Surrogate-model predictions

Crystal & Method & Remark & Work of separation [J/m²] \\
\hline
P63/mmc Cd(0001) on P4/nmm ZrSiSe(001) & ML-predicted r2SCAN+rVV10 & - & 0.5 \\
Al(111) deposited on Ge(100) & ML-predicted r2SCAN+rVV10 & this method failed a lab check: work of separation & 1.6 \\